Calculated results with some random noise added

{"formula": "monoclinic HfO2", "case": "Si on the Hf site", "xc": "approximate HSE06", "E(+1/0) − E_VBM [eV]": 0.86}
{"formula": "corundum (Al2O3)", "case": "substitutional carbon on the oxygen sublattice next to lanthanum in place of one aluminum atom", "xc": "approximate HSE06", "remark": "C_O–La_Al(+4) may not be converged; the host may rearrange around C_O–La_Al(+2); the host may rearrange around C_O–La_Al(+4)", "location of ε(+4/+2) above the valence band edge [eV]": 2.01}